Rough figures, taken from calculations and perturbed at random

4H-silicon carbide, complex of a germanium atom occupying a silicon lattice site and a magnesium atom occupying a silicon lattice site (Ge_Si–Mg_Si) | approximate hybrid DFT (HSE06) | ε(2-/-) − Ev: 1.99 eV
hafnia (HfO2) [No. 29], complex of a scandium atom occupying a hafnium lattice site and a hydrogen interstitial (Sc_Hf–H_i) | approximate hybrid DFT (HSE06) | ε(2-/0) − Ev: 4.21 eV
c-indium(III) oxide, complex of a hafnium atom occupying an indium lattice site and a nitrogen atom occupying an oxygen lattice site (Hf_In–N_O) | approximate hybrid DFT (HSE06) | ε(0/+) − Ev: 1.22 eV
gallium(III) nitride (GaN), complex of a boron atom occupying a gallium lattice site and a cadmium atom occupying a gallium lattice site (B_Ga–Cd_Ga) | approximate hybrid DFT (HSE06) | ε(-/0) − Ev: 0.62 eV
aluminum nitride (AlN), complex of a calcium atom occupying an aluminum lattice site and a nitrogen-site vacancy (Ca_Al–V_N) | approximate hybrid DFT (HSE06) | ε(2-/-) − Ev: 5.46 eV
HZO (HfZrO4) [No. 7], complex of an aluminum atom occupying a zirconium lattice site and a tungsten atom occupying a hafnium lattice site (Al_Zr–W_Hf), ordered alloy | approximate hybrid DFT (HSE06) | ε(2-/-) − Ev: 4.97 eV
baddeleyite (zirconium dioxide), complex of a calcium atom occupying a zirconium lattice site and a germanium atom occupying a zirconium lattice site (Ca_Zr–Ge_Zr) | approximate hybrid DFT (HSE06) (remark: the host may rearrange around Ca_Zr–Ge_Zr(0)) | ε(2-/0) − Ev: 1.24 eV
A-type lanthana, nitrogen atom occupying an oxygen lattice site (N_O) | approximate hybrid DFT (HSE06) | ε(-/0) − Ev: 2.2 eV